Rough figures, taken from calculations and perturbed at random.

Property: change in electron barrier height (ΔΦ$_B$,n); system: Si-site Sn at the junction of amorphous Ti$_{0.50}$Si$_{0.50}$ with Si (sample no. 16, layer 2, site no. 4, local environment: 3 Ti, 3 Si); approximate HSE06 with spin–orbit coupling value: about -0.11 eV.
With the approximate PBE0 functional, the ε(+1/0) − E$_v$ for a vacancy–vacancy defect pair (VO–VZr) in ZrHfO$_4$ (Pc, ordered alloy phase) (remark: the host may rearrange around v_O–v_Zr(+1); the host may rearrange around v_O–v_Zr(0)) works out to 1.4 eV.
Density functional theory with approximate hybrid DFT (HSE06) puts the metastable ε(0/−1) − E$_v$ for a Si-for-Al substitution (SiAl) in wurtzite AlN (P6$_3$mc) at about 5.6 eV.
The approximate DFT (r2SCAN) segregation free energy at grain boundaries (ΔF$_{seg}$) for the Pd(O) alloy at 750 K is -0.61 eV.
What does approximate DFT (r2SCAN) give for the substitutional impurity energy on the gallium site in the second atomic plane of In$_{0.25}$Ga$_{0.75}$As, referenced to the principal interface site of Sn in place of Ga or In at the interface of In0.25Ga0.75As on GaAs(001) (1.56×10¹⁴ per cm²)? about 0.03 eV.
The predicted minimum segregation energy for Be in Cu at 400 K, using approximate DFT (r2SCAN), is -0.70 eV.
For the interface between La$_3$Sn$_7$ and gallium arsenide (001) (remark: this method failed its lab check), the electron barrier height expected from approximate r2SCAN with HSE06 band edges is about 0.08 eV.
The approximate DFT (r2SCAN) data give the upper bound on the 3D migration barrier for N migration by the interstitial mechanism in WS2 (P63/mmc, bulk 2H, charge 0, unpaired electrons: 1) as about 2.91 eV.
The complex binding energy (neutral pair from neutral constituents, positive means attraction) that approximate hybrid DFT (HSE06) assigns to a B–C defect pair (BSi–CN) in sinoite (Si$_2$N$_2$O) (remark: B_Si–C_N can rearrange into a lower defect) is about 0.4 eV.
At the approximate hybrid DFT (HSE06) level, the ε(−3/−6) − E$_v$ for a C–Zn defect pair (CAl–ZnAl) in corundum (Al$_2$O$_3$) (remark: C_Al–Zn_Al(-3) has rearranged away from the named sites; the host may rearrange around C_Al–Zn_Al(-3); C_Al–Zn_Al(-6) has rearranged away from the named sites; the host may rearrange around C_Al–Zn_Al(-6); C_Al–Zn_Al(-6) may not be converged) is 7.1 eV.
Going by approximate DFT (r2SCAN), the ΔE$_{seg}$ (bulk Si → interface) for F_i at the Si/Si$_{0.75}$Ge$_{0.25}$(001) heterointerface (sheet concentration of 1.66×10¹⁴ atoms/cm²) (remark: the alloy is an ordered stand-in) should be about 0.01 eV.
This section concerns the Cu interstitial at the interface between Ge and the Si(110) substrate (sheet concentration of 1.59×10¹⁴ atoms/cm²) (remark: another sort of site lies lower), whose ΔE$_{seg}$ (bulk Si → interface) in approximate DFT (r2SCAN) is about 0.06 eV.
Based on approximate DFT (r2SCAN), the dopant energy at the interface relative to that in bulk GaAs for zinc substituted for aluminum or gallium at the interface between AlAs and the GaAs(001) substrate (sheet concentration of 0.78×10¹⁴ atoms/cm²) is estimated at 0.0 eV.
